CuSi2Ni3F17 [P3, trigonal]; ML-r²SCAN+U; valence-band hole effective mass 22.4 mₑ
LaSc0.5In0.5O3/LaScO3 on Sr0.5Pb0.5HfO3(001); an ML model of a dielectric-dependent hybrid with spin–orbit coupling (remark: this method failed a lab check); Ec(LaScO3) - Ec(LaSc0.5In0.5O3) -0.25 eV